CaB4S7 [Pmn21], evaluated at temperature T = 300 K by ML-r2SCAN => lattice thermal conductivity including grain-boundary scattering (100 nm grains) 2.38 W/m·K